Calculated results with some random noise added

| formula | system | functional | remark | activation energy for migration (within the (0 0 1) plane) [eV] |
|---|---|---|---|---|
| bulk hexagonal BN | interstitially diffusing Sb carrying total charge -1 | approximate r2SCAN | The lowest form's or the saddle's largest moves, in the smaller cell and then in HSE06, add up to over 0.8 Å, so HSE06's value is less sure | 0.33 |